1. Bi (0001) on top of MoSi-terminated Mo5Si3 (110): ML-r2SCAN+rVV10 (remark: this method failed a lab check) work of separation 1.54 J/m²